Approximate values from a learned model for materials that may not exist

| Crystal | Symmetry | Method | me* [m₀] |
|---|---|---|---|
| Na2AcTcN4 | Pmn2_1 | ML-r2SCAN meta-GGA | 2.13 |
| La2Zr24O51 | Pmm2 | ML-r2SCAN meta-GGA | 1.70 |
| GaPbCl3 | R-3 | ML-r2SCAN+rVV10 | 0.94 |
| SiPSe | P21/c | ML-r2SCAN+rVV10 | 0.66 |
| CuC3N3H4Br | P-1 | ML-r2SCAN+rVV10 | 3.5 |
| Pa2O5 (protactinium pentoxide) | P2/m | ML-r2SCAN meta-GGA | 6.7 |
| Sr3MnCoNO9 | P3m1 | ML-r2SCAN+U | 3.4 |
| NaBiSeS | R3m | ML-r2SCAN+rVV10 | 0.256 |
| PbMn2Ti3O12 | P-42_1m | ML-r2SCAN+U | 1.00 |
| CdSnO2 | Imma | ML-r2SCAN meta-GGA | 0.47 |
| RbCrP2Se2S5 | C2 | ML-r2SCAN+rVV10 | 4.5 |
| Rb2K2ZnSb2 | R-3m | ML-r2SCAN+rVV10 | 0.267 |